Calculated results with some random noise added

1. monoclinic HfO2 in P21/c, substitutional Y on the Hf site and a single Si atom replacing Hf side by side: approximate HSE06 (remark: the host may rearrange around Si_Hf–Y_Hf(+1)) binding energy of the +1 complex 0.83 eV
2. wurtzite GaN, substitutional In on the Ga site immediately neighbouring one P atom in place of a host N atom: approximate HSE06 binding energy for In_Ga(0) + P_N(+1) + h⁺ → In_Ga–P_N(+2) -0.1 eV
3. 4H-SiC, complex of Mg in place of one Si atom and Si at a C site: approximate HSE06 (remark: Mg_Si–Si_C(+4) may not be converged) binding energy (attraction positive) for Mg_Si(+1) + Si_C(+1) + 2 h⁺ → Mg_Si–Si_C(+4) 5.48 eV
4. CaF2 in Fm-3m, fluorine vacancy next to a fluorine vacancy: approximate HSE06 charge-conserving binding energy for v_F(-1) + v_F(0) → v_F–v_F(-1) 0.93 eV
5. monoclinic ZrO2 in P21/c, Ga-on-Zr substitution in the first coordination shell of the Mg-on-Zr substitution: approximate HSE06 (remark: the host may rearrange around Ga_Zr–Mg_Zr(0)) neutral complex dissociation energy 1.39 eV
6. 2H-AlN, complex of a Zr atom occupying an Al site and a vacant N site: approximate HSE06 0/-1 charge-state transition energy above the VBM 4.43 eV
7. Al2O3 in C2/m, vacancy-mediated Si_Al (V_Al partner) in charge state -2, θ-phase: approximate r2SCAN migration barrier (along [0 1 0]) 2.97 eV
8. Hf0.5Zr0.5O2 in hafnia's polar orthorhombic form, with Hf and Zr in alternate (001) planes, Al on the Zr site next to La on the Hf site: approximate HSE06 binding energy when E_F lies at mid-gap 0.23 eV
9. c-Si, S_Si substitutional defect paired with the Sb-on-Si substitution at nearest-neighbour distance: approximate HSE06 binding energy, neutral complex from neutral partners 1.45 eV
10. bixbyite In2O3, F_O-Si_In complex: approximate HSE06 binding energy (positive if they attract) (Fermi level at mid-gap) -0.24 eV
11. InGaZnO4 in P2/m, nearest-neighbor pair of an oxygen interstitial and a H_i interstitial, an ordered alloy: approximate HSE06 binding energy (positive if they attract) (H_i(+1) + O_i(0) → H_i–O_i(+1)) 0.57 eV
12. tungstenite (WS2) in P63/mmc, N on S's site: approximate HSE06 transition level below conduction band (0/-1) 1.1 eV